Estimated by a model fitted to DFT

ML-HSE06 run on monoclinic Ga2O3, vacancy-C pair (V_{Ga}–C_{O}) finished: binding energy of the complex for (C_{O}-V_{Ga}) (q = +4) from C_{O} (q = +4) + V_{Ga} (q = 0) (energy released on pairing) = 7.1 eV
surrogate HSE06 run on monoclinic HfO2 [P21/c], P on Hf's site next to interstitial C finished: binding energy of the complex for (P_{Hf}-C_{i}) (q = +3) from P_{Hf} (q = +1) + C_{i} (q = +2) (energy released on pairing) = 2.31 eV
ML-predicted HSE06 run on ordered Hf0.5Zr0.5O2 [Pc, No. 7], Sc-Ga pair (Sc_{Hf}–Ga_{O}), chemically ordered alloy finished: binding energy of the complex for neutral pair from neutral constituents (energy released on pairing) = 2.98 eV
ML-predicted HSE06 run on GaN, Mn-Mn pair (Mn_{Ga}–Mn_{Ga}) finished: binding energy of the complex for (Mn_{Ga}-Mn_{Ga}) (q = -2) from Mn_{Ga} (q = -1) + Mn_{Ga} (q = -1) (energy released on pairing) = -0.23 eV